Estimates for ideal, clean interfaces

crystal; method; remark; result
hexagonal Zr(10-10)/orthorhombic YAlO₃(100) junction; ML-estimated r2SCAN+rVV10; this method failed a lab check: work of separation; work of interfacial separation 2.29 J/m²
Pm-3m NbIr3(110) on Fd-3m ZrW2(110); ML-estimated r2SCAN+rVV10; -; work of interfacial separation 6.87 J/m²
cubic CoGa(110)/cubic Y₂C₃(100) junction; ML-estimated r2SCAN+rVV10; -; work of interfacial separation 2.23 J/m²
cubic Nb₃Sn(110)/hexagonal MoTe₂(0001) junction; ML-estimated r2SCAN+rVV10; this method failed a lab check: work of separation; work of interfacial separation 1.39 J/m²
cubic ZrMo₂(111)/cubic Ta(110) junction; ML-estimated r2SCAN+rVV10; -; work of interfacial separation 5.7 J/m²
hexagonal Nd(0001)/orthorhombic Ir₂Si(001) junction; ML-estimated r2SCAN+rVV10; -; work of interfacial separation 3.96 J/m²
orthorhombic SnS(100)/cubic MgO(100) junction; ML-estimated r2SCAN+rVV10; -; work of interfacial separation 0.38 J/m²
cubic LuRh₂(111)/hexagonal ScB₂(11-20) junction; ML-estimated r2SCAN+rVV10; -; work of interfacial separation 4.28 J/m²
Immm Ti3B4(001) on Fd-3m LaMg2(100); ML-estimated r2SCAN+rVV10; -; work of interfacial separation 2.1 J/m²
tetragonal TiAl(101)/tetragonal Fe₂B(101) junction; ML-estimated r2SCAN+rVV10; -; work of interfacial separation 4.44 J/m²
Pnma IrGe(101) on I41/amd ScVO4(101); ML-estimated r2SCAN+rVV10; this method failed a lab check: work of separation; work of interfacial separation 0.72 J/m²
cubic Ir(111)/orthorhombic HfSi₂(021) junction; ML-estimated r2SCAN+rVV10; -; work of interfacial separation 4.82 J/m²
CuZn(110)/GeO₂(110) (rutile structure) interface; ML-estimated r2SCAN+rVV10; this method failed a lab check: a work of adhesion's change between two substrates; work of separation (WoS) 1.11 J/m²
cubic NbRuSb(100)/cubic AlSb(100) junction; ML-estimated r2SCAN+rVV10; -; work of interfacial separation 2.25 J/m²
cubic HfO₂(110)/tetragonal HfGeO₄(103) junction; ML-estimated r2SCAN+rVV10; -; work of interfacial separation 2.17 J/m²
tetragonal Gd₂BiO₂(001)/cubic VN(100) junction; ML-estimated r2SCAN+rVV10; -; work of interfacial separation 2.41 J/m²
tetragonal CoPt(001)/tetragonal Zr₅Te₄(110) junction; ML-estimated r2SCAN+rVV10; -; work of interfacial separation 2.23 J/m²
Pm-3m YbHg(110) on Pm-3m YB6(110); ML-estimated r2SCAN+rVV10; -; work of interfacial separation 2.55 J/m²
Ga(010)/C-ended W₂C(110) (ζ-Fe2N type) interface; ML-estimated r2SCAN+rVV10; this method has passed no lab check, and failed one on pairs that react; work of separation (WoS) 2.24 J/m²
cubic ScAl₃(110)/tetragonal V₈N(110) junction; ML-estimated r2SCAN+rVV10; -; work of interfacial separation 4.1 J/m²
Al₃Sc(111)/ZrSiO₄(101) (zircon type) interface; ML-estimated r2SCAN+rVV10; this method failed a lab check: a work of adhesion's change between two substrates; work of separation (WoS) 1.29 J/m²
cubic ScPt₃(100)/orthorhombic Pt₃Ge₂(001) junction; ML-estimated r2SCAN+rVV10; -; work of interfacial separation 2.96 J/m²
tetragonal ZnAl₂Se₄(100)/tetragonal Cu₂ZnSnSe₄(100) junction; ML-estimated r2SCAN+rVV10; -; work of interfacial separation 1.62 J/m²
cubic Fe(100)/monoclinic Ti₈Se₃(001) junction; ML-estimated r2SCAN+rVV10; -; work of interfacial separation 3.79 J/m²
rhombohedral La₄Ti₃O₁₂(10-14)/rhombohedral CdCN₂(01-12) junction; ML-estimated r2SCAN+rVV10; -; work of interfacial separation 0.71 J/m²
hexagonal Cd(0001)/cubic Nb₃Au(100) junction; ML-estimated r2SCAN+rVV10; -; work of interfacial separation 2.4 J/m²
cubic Mo₃Si(100)/tetragonal Zr₉S₂(001) junction; ML-estimated r2SCAN+rVV10; -; work of interfacial separation 4.52 J/m²
P-3m1 SiTe2(0001) on P-3m1 AgScSe2(10-10); ML-estimated r2SCAN+rVV10; this method failed a lab check: work of separation; work of interfacial separation 0.3 J/m²
rhombohedral B₁₃C₂(01-15)/trigonal Ta₂C(01-11) junction; ML-estimated r2SCAN+rVV10; -; work of interfacial separation 3.9 J/m²
orthorhombic ZrPtGe(100)/tetragonal Pa(110) junction; ML-estimated r2SCAN+rVV10; -; work of interfacial separation 3.59 J/m²
tetragonal Ba₃In₂O₆(001)/cubic RbAu(110) junction; ML-estimated r2SCAN+rVV10; -; work of interfacial separation 0.47 J/m²
tetragonal MoO₂(101)/hexagonal Cr₂AlC(0001) junction; ML-estimated r2SCAN+rVV10; -; work of interfacial separation 3.61 J/m²